Estimated by a model fitted to DFT

{"compound": "V3Sn(110) (Pm-3n)/ZrTe(10-11) (P-6m2)", "method": "ML-predicted r²SCAN+rVV10", "work of separation [J/m²]": 3.3}
{"compound": "Ni3S2(10-11) (R32)/MgO(100) (Fm-3m)", "method": "ML-predicted r²SCAN+rVV10", "remark": "this method failed a lab check: work of separation", "work of separation [J/m²]": 0.78}
{"compound": "Ni3B(010) (Pnma)/RbAlF4(100) (P4/mbm)", "method": "ML-predicted r²SCAN+rVV10", "remark": "this method failed a lab check: work of separation", "work of separation [J/m²]": 0.62}
{"compound": "Y3Ge4(001) (Cmcm)/PdHg(111) (P4/mmm)", "method": "ML-predicted r²SCAN+rVV10", "work of separation [J/m²]": 2.62}